compound & symmetry & functional & mean vibrational frequency [1/cm] \\
\hline
As3N5 & C2/c & ML-DFT (r2SCAN) & 461 \\
BaPtSr & P2_13 & ML-r²SCAN+rVV10 & 77 \\
Pa2AlC & P6_3/m & ML-DFT (r2SCAN) & 197 \\
NaWF4 & P2_1/c & ML-r²SCAN+U & 256 \\
Ce3Th6S2 & P4mm & ML-DFT (r2SCAN) & 105 \\
Mg2SrO3 & Fddd & ML-DFT (r2SCAN) & 330 \\
NiZn4O5 & P3m1 & ML-DFT (r2SCAN) & 320 \\
V3AsC2 & P6_3/mmc & ML-DFT (r2SCAN) & 358 \\
Ca4Nb2O9 & P-3c1 & ML-DFT (r2SCAN) & 343 \\
Mg2Ge2AsP3 & C2 & ML-DFT (r2SCAN) & 238 \\
SmVO3 & P6_3cm & ML-r²SCAN+U & 336 \\
MnAs2O4 & P2_1/c & ML-r²SCAN+U+rVV10 & 337 \\
Sr2OsH6 & Fm-3m & ML-DFT (r2SCAN) & 770 \\
K2As3 & Fmmm & ML-r²SCAN+rVV10 & 124 \\
BaCeN2 & P6_3/mmc & ML-DFT (r2SCAN) & 204 \\
CaMgSi & Pnma & ML-DFT (r2SCAN) & 205 \\
niobium diphosphide & Fd-3m & ML-DFT (r2SCAN) & 272 \\
Ir7Si & Fm-3m & ML-DFT (r2SCAN) & 157 \\
Ta3Ga & Pm-3n & ML-DFT (r2SCAN) & 125 \\
La2CuIrO8 & Cmmm & ML-DFT (r2SCAN) & 317 \\
V2BAs & P6_3/mmc & ML-DFT (r2SCAN) & 330 \\
Li6YCr2GeBr6O5 & P3m1 & ML-r²SCAN+U & 256 \\
CsSmLuTaO6 & I-4 & ML-DFT (r2SCAN) & 304 \\
sodium scandium tetrafluoride & Amm2 & ML-r²SCAN+U & 275 \\
SnHVO3 & Cc & ML-r²SCAN+rVV10 & 524 \\
Hf15WC16 & Im-3m & ML-DFT (r2SCAN) & 360 \\
Cu2FeGeTe2S2 & C2 & ML-DFT (r2SCAN) & 166 \\
PdCrSnO6 & P4_2nm & ML-DFT (r2SCAN) & 400 \\
Bi2SbAs & I-42d & ML-r²SCAN+rVV10 & 99 \\
MgCd4CS5O2 & Pc & ML-DFT (r2SCAN) & 278 \\
Cr7Ge4 & P63/mmc & ML-DFT (r2SCAN) & 182 \\
silver fluorosilicate & C2/m & ML-r²SCAN+rVV10 & 309 \\